Estimates, from a fitted model

# ML-estimated energy gap [electronvolts]; ML-estimated Debye temperature [kelvins]
CuGa$_{0.59}$Al$_{0.41}$O$_{2}$: 2.77, 520
Ti$_{4}$Pr$_{4}$SrO$_{15}$: 3.67, 500
HgCu$_{2}$Sb$_{2}$S$_{5}$: 1.27, 220
AlGeTe: 1.47, 220
Ca4RbN3: 1.62, 320
Cs2LiSbBr6: 2.65, 130
Mg$_{0.02}$Ni$_{0.98}$B$_{2}$O$_{4}$: 4.40, 860
CdSiP$_{0.5}$As$_{1.5}$: 1.82, 290